amorphous Mo84Mg16 oxynitride with 62% N was studied in ML-r2SCAN+rVV10 (remark: a learned potential made the glass), where its energy of formation equals -1.27 eV atom⁻¹.
Within ML-r2SCAN+rVV10, non-crystalline S-Ta-Si-As (28 at.% Ta, 24 at.% Si and 13 at.% As, balance S) (remark: a learned potential made the glass) is found to have an energy of formation of -0.53 eV atom⁻¹.